Estimates, from a fitted model

ML-estimated bandgap [Zn0.95Hg0.05Te] = 1.7 eV
-- ML-estimated band gap of EuMg2Bi1.8Sb0.2 is 0.62 eV
Bear in mind that RbHo2Ni3S5 has an ML-estimated bandgap of 1.12 electron volts.
Importantly, the ML-estimated band gap energy of CuBiNF is 1.0 electron volts.
Just to confirm, the room-temperature ML-estimated band gap of Rb3Bi0.82Sb1.18Br9 is 2.6 electron volts.
ML-estimated band gap E_g (Pnma Cs3VTe4): 1.16 eV
The ML-estimated band gap of CsAsP2S6 is 2.21 eV.
If I recall correctly, S0.05Se0.95 has an ML-estimated band gap of 2.4 eV.
Datasheet — Zn0.71Mn0.29Ga2Se4
ML-estimated band gap energy ........ 2.14 eV
The ML-estimated band-gap energy of Rb3TlBr6 is 2.12 eV (room temperature).
Parameter used for MgNb0.06Sb1.94O6 — ML-estimated energy gap: 4.0 eV
The ML-estimated bandgap of Zn0.21Hg0.79Te lies near 0.40 electron volts.
PbSi0.5Ge0.5O3 (space group Cmm2): ML-estimated band gap = 3.70 eV
ML-estimated band gap of AgCo0.95Y0.05O2 at 300 K: 1.50 eV
Specification: ML-estimated bandgap of Sr2FeGaS5, 1.33 eV
The room-temperature ML-estimated band gap in B0.98Al0.02BiWO6 is 2.81 eV.